Estimates, from a fitted model

# ML-estimated bulk modulus [GPa]; ML-estimated Young modulus [GPa]; ML-estimated θ_D [K]
BaNiGe3 74, 111, 313
CaAl0.1Ga1.9Ge2 62, 88, 311
hexagonal W2Ga2C (P63/mmc) 167, 239, 344
Zr4Ho2As6C 112, 165, 340
KYTiO4 108, 149, 495
orthorhombic Gd0.02Y0.98B2C (Pbam) 158, 269, 692
AgLa6Te3F13 74, 79, 275
NaAl0.97Ga0.03Si 41.5, 54, 375